Rough figures, taken from calculations and perturbed at random

Compound & System & Method & Remark & Result \\
\hline
cubic diamond (C) & complex of Mg replacing a C atom and interstitial C & approximate HSE06 & Mg_C–C_i(+1) has rearranged away from the named sites & +1/-1 level below the conduction band minimum 2.07 eV \\
monoclinic HfO2 & nearest-neighbor pair of a W atom occupying a Hf site and a Si atom occupying a Hf site & approximate HSE06 & some electrons of Si_Hf–W_Hf(-3) may be the host's own & CBM-referenced depth of ε(-2/-3) 0.34 eV \\